Rough figures, taken from calculations and perturbed at random

polar orthorhombic HfO2, interstitially diffusing H [+1] / approximate r2SCAN / long-range migration barrier (along [0 0 1]) 0.52 eV
4H-carborundum (space group P6₃mc), defect pair of a vanadium dopant on a silicon site and a fluorine dopant on a carbon site / approximate HSE (remark: F_C–vanadium_Si(+4) may not be converged) / E(4+/3+) - E_VBM 0.06 eV